Wherever a method is named below, the value is a machine-learned estimate of what it would give, not a calculation or measurement. Some random noise has been added.

The pair dissociation energy (energy needed to split the neutral pair into isolated neutral defects) obtained with estimated HSE06 for a substitutional Re atom and interstitial Zn on neighbouring sites in Ge (Fd-3m) is about 2.26 eV.
As for a defect pair in SiGe with interstitial Pd next to one Fe atom in an interstitial position (remark: all defects neutral), the binding energy with estimated HSE06 comes out at about 1.2 eV.
We report the estimated HSE06 capture energy (drop in energy on adding one neutral interstitial to the neutral cluster) for the complex formed when an interstitial O atom joins a cluster of two Mg substituted next to a vacancy in Ge as 3.51 eV.
Estimated HSE06 defect-pair binding energy (all species neutral, positive for attraction) for the nearest-neighbour pair of a single Ni interstitial and the C-on-Ge substitution in germanium: about -0.23 eV.
Property: attachment energy (one extra neutral interstitial joining a neutral cluster, positive if bound); system: a single Ti interstitial added to a vacant site bordered by three Te in substitutional positions in Si; estimated HSE06 value: 0.9 eV.
